# Values estimated by a neural network for known or invented materials (not simulated directly)

Q: What does ML-r²SCAN give for TiRhSiAl [P4mm]?
A: The ρ × λ (best axis) is 16 ×10⁻¹⁶ Ω m².

Q: What does ML-r²SCAN give for the calcium iridium oxide CaIr$_4$O$_8$ [R$\bar{3}$m]?
A: The ρ × λ (best axis) is 24 ×10⁻¹⁶ Ω m².

Q: What does ML-r²SCAN give for the yttrium magnesium germanide Y$_5$Mg$_4$Ge [C222$_1$]?
A: The ρ × λ (best axis) is 22 ×10⁻¹⁶ Ω m².

Task: estimate the ML-r²SCAN result for the yttrium cobalt arsenide YCo$_2$As$_2$ [P4/nmm].
Answer: ρ × λ (best axis) 12 ×10⁻¹⁶ Ω m²